Machine-learning estimates, not calculations

When TaGe₂(0001) (P6₂22)/Na₃P(101̄0) (P6₃/mmc) is calculated with ML-estimated r²SCAN+rVV10 (remark: this method failed a lab check: work of separation), the separation work is 1.1 J/m². We ran ML-estimated r²SCAN+rVV10 on TiCoSb(100) (F4̄3m)/Rb₂P₃(111) (Fmmm) and found that its separation work is 1.1 J/m². When Pm-3m MgPd(110) on P63/mmc SrAgP(0001) is calculated with ML-estimated r²SCAN+rVV10 (remark: this method failed a lab check: work of separation), the separation work is 1.4 J/m². We ran ML-estimated r²SCAN+rVV10 on SrGa₄(103) (I4/mmm)/ScPt₃(100) (Pm3̄m) and found that its separation work is 3.3 J/m². When CaSnO₃(011̄2) (R3̄)/InVO₄(011) (Cmcm) is calculated with ML-estimated r²SCAN+rVV10, the separation work is 1.3 J/m². When PtIn₂(111) (Fm3̄m)/Ga(001) (Cmce) is calculated with ML-estimated r²SCAN+rVV10, the separation work is 1.6 J/m². When Fm-3m Pt(110) on F-43m ZnSe(100) is calculated with ML-estimated r²SCAN+rVV10 (remark: this method failed a lab check: work of separation), the separation work is 1.9 J/m². We ran ML-estimated r²SCAN+rVV10 on P63/mmc Sr(0001) on P6/mmm VB2(10-11) and found that its separation work is 2 J/m². When Gd₂BiO₂(001) (I4/mmm)/Sr₂ZnN₂(110) (I4/mmm) is calculated with ML-estimated r²SCAN+rVV10 (remark: this method failed a lab check: work of separation), the separation work is 1.8 J/m². We ran ML-estimated r²SCAN+rVV10 on Fm-3m Co2MnGa(100) on Fm-3m Au(100) and found that its separation work is 3.8 J/m². We ran ML-estimated r²SCAN+rVV10 on Ba(110)/rock salt-type KCl(001) (remark: this method failed a lab check: a work of adhesion's change between two substrates) and found that its ideal work of separation (W_sep) is 0.2 J/m². When TiAl₃(001) (I4/mmm)/Ta₂Se(001) (P4/nmm) is calculated with ML-estimated r²SCAN+rVV10, the separation work is 1.2 J/m².